Tl$_3$AlSe$_3$ (P2$_1$/m, No. 11), point defect Al$_{\mathrm{i}}$ / ML-r2SCAN+rVV10 with HSE06 band edges (remark: further charges may be stable) / (0/−) defect level above the top of the valence band: 1.09 eV
C$_6$H$_6$CdN$_4$ (P$\bar{1}$, No. 2), point defect Te$_{\mathrm{N}}$ / ML-DD-RSH-CAM (remark: further charges may be stable) / (0/−) defect level above the top of the valence band: 4.80 eV